Calculated results with some random noise added

Crystal	Case	Method	Remark	Complex binding energy for neutral pair from neutral constituents (> 0 is attractive) [eV]
monoclinic HfO2	Zr-Li pair (Zr_Hf–Li_i)	approximate HSE06 hybrid DFT	some electrons of Zr_Hf–Li_i(0) may be the host's own	-0.17